ML-r2SCAN+rVV10 gives Fm-3m magnesium silicide (111) with a Fm-3m titanium nitride (100) overlayer (remark: this method failed a lab check) a work of separation of 0.85 J/m².

ML-DD-RSH-CAM predicts that an oxygen vacancy defect in calcium titanium oxide CaTiO3 (Pnma) (remark: further charges may be stable) has a transition level above valence band (+1/0) of 4.77 eV.

ML-r²SCAN gives LaCu2Ni intermetallic (Cmcm) a plasma frequency of 3.67 eV.

ML-r²SCAN gives amorphous Si73Mg21Y6 oxynitride with 30% N (remark: a learned potential made the glass) an estimated gap with tail states of 3.56 eV.

ML-r2SCAN+rVV10 gives a-Al0.49Sn0.44Zn0.07O1.69 (remark: a learned potential made the glass) a density of 5.15 g/cm³.

ML-r2SCAN+rVV10 gives Cl3Ga4I8Tl7 (Pnnm) a mean electron effective mass of 0.42 electron masses.

ML-r²SCAN gives the (110) surface of NbTlO4 (I41/amd) a surface energy of 0.61 J/m².

ML-r2SCAN+rVV10 predicts that C5H2F4Na2 (P21/c) has an estimated band gap of 4.35 eV.

ML-r2SCAN+rVV10 predicts that a-La0.55Nb0.45O1.95 (remark: a learned potential made the glass) has a formation energy of -3.40 eV/atom.

ML-HSE06+SOC predicts that ZnSSe (Se content 75%)/InAlP (In content 50%) on a (001) Al0.8125Ga0.1875As substrate (remark: this method failed a lab check) has an electron barrier from the first layer into the second of 0.08 eV.

ML-r2SCAN with HSE06 band edges gives a calcium vacancy defect in calcium vanadium oxide Ca3V2O8 (R-3m) (remark: further charges may be stable) a transition level above valence band (0/-1) of 0.95 eV.

ML-r2SCAN+rVV10 with HSE06 band edges predicts that a Fm-3m lithium sulfide (110)/R-3m RbHoSe2(0001) junction (remark: 4f levels left out) has a valence offset (film less substrate) of -3.71 eV.